Estimated by a model fitted to DFT

| crystal | case | functional | result |
|---|---|---|---|
| diamond cubic Si | Sn on the Si sublattice with the Fe-on-Si substitution as its nearest neighbour | surrogate HSE06 | energy lowering upon pairing, Fe_Si(0) + Sn_Si(0) → Fe_Si–Sn_Si(0) 0.09 eV |
| alpha-GaN | P_N-Mn_i complex | surrogate HSE06 | association energy for P_N(0) + Mn_i(+2) → P_N–Mn_i(+2) 0.33 eV |
| m-HfO2 | substitutional Na on the Hf site directly beside the N interstitial | ML-estimated HSE06 | complex binding energy with E_F at mid-gap 1.23 eV |